These calculated values have been blurred a little, so none is exact

formula & symmetry & case & theory & remark & complex binding energy for (F_O–S_O)^{5+} from F_O^{+} + S_O^{4+} (positive if bound) [eV] \\
\hline
monoclinic HfO2 & P21/c & F on O's site next to S on O's site & approximate DFT-HSE06 & F_O–S_O(+5) may not be converged; a level of F_O–S_O may be missing & -0.74 \\